Estimates, from a fitted model

Columns: ML-estimated heat conductivity [W/m·K]; ML-estimated bulk modulus K [GPa]
indium sulfide (In4S3), 1.03 34
BaGeN2, 5.9 100
Ag6Be2F19Fe3, 1.05 55
barium strontium tin oxide (Ba0.2Sr0.8SnO3), 3.20 170
Sc1.69Gd0.31Si2O7, 4.99 170
gallium silver oxide (Ga2AgO4), 4.55 160
FeNdRb3SbS7, 0.85 28
Br0.92Cl0.08, 0.67 8
Cu8SnS6, 0.96 72
cadmium gallium sulfide (Cd2Ga2S5), 2.13 53
Zn0.84Be0.04Mg0.1164Hg0.0036Se, 3.14 64
C7H3Br2F2ClN3, 1.90 9
barium praseodymium copper oxide (BaPr2CuO5) (I4/mcm), 2.04 120
W4In2Er2K2O19, 2.23 110
bismuth chromium oxide (Bi2CrO6) (P-1), 1.64 55
Mn3Si2Ge6, 9.0 100
terbium lanthanum oxide (TbLaO3), 2.17 140
potassium silver iodide (KAg2I3), 0.187 13
NiSbTe (F-43m), 25.4 90
Sr2GdBiO6 (Fm-3m), 1.92 120
TmIn2Cu, 32.3 79
Bi4CuCa2S3O6, 1.14 60
praseodymium titanium oxide (Pr2TiO5), 2.76 120
thallium holmium sulfide (TlHoS2), 1.33 49
Mg3Si3B2O12, 4.21 150
NaCN5O2, 2.37 18
Tb2O2SiN2, 4.19 150
chromium rubidium selenide (CrRbSe2), 1.82 50
ZnH3O, 2.75 18
hafnium niobium boride (Hf0.62Nb0.38B) (Pnma), 52 220
Sr3Gd9As3Ru2O16, 1.45 110
lithium yttrium dysprosium fluoride (Li2YDyF8), 3.95 80